Approximate values from a learned model for known or invented materials

ML-r²SCAN run on a-Al-Si-Ti-O-N (cation ratio Al:Si:Ti = 46:33:21, N/(N+O) = 0.27) (remark: a learned potential made the glass) finished: formation energy = -2.49 eV/atom
ML-r²SCAN run on amorphous As81Y16Sc3 oxide (remark: a learned potential made the glass) finished: formation energy = -2.15 eV/atom
ML-r2SCAN+D3 run on a-Ge–As–Se (18 at.% Ge, 10 at.% As and 72 at.% Se) (remark: a learned potential made the glass) finished: formation energy = -0.10 eV/atom
ML-r²SCAN run on amorphous Si39Mg35Ta26 oxynitride with 23% N (remark: a learned potential made the glass) finished: formation energy = -2.46 eV/atom
ML-r²SCAN run on a-Si0.72Ta0.28Ox (remark: a learned potential made the glass) finished: formation energy = -2.92 eV/atom
ML-r²SCAN run on a-Al0.59Si0.39Ta0.02Ox (remark: a learned potential made the glass) finished: formation energy = -3.02 eV/atom
ML-r²SCAN run on amorphous Si85La15 oxide (remark: a learned potential made the glass) finished: formation energy = -3.03 eV/atom
ML-r²SCAN run on amorphous Mg72Sb28 oxide (remark: a learned potential made the glass) finished: formation energy = -2.50 eV/atom
ML-r2SCAN+D3 run on amorphous Ge25Si24Sb11S14Te26 (remark: a learned potential made the glass) finished: formation energy = 0.00 eV/atom
ML-r²SCAN run on amorphous Ti58Ta32Si10 oxide (remark: a learned potential made the glass) finished: formation energy = -2.81 eV/atom
ML-r²SCAN run on a-Si0.48Ta0.46Mg0.06Ox (remark: a learned potential made the glass) finished: formation energy = -2.93 eV/atom
ML-r2SCAN+D3 run on a-Ge–Sb–Te–Se (27 at.% Ge, 19 at.% Sb, 21 at.% Te and 33 at.% Se) (remark: a learned potential made the glass) finished: formation energy = -0.07 eV/atom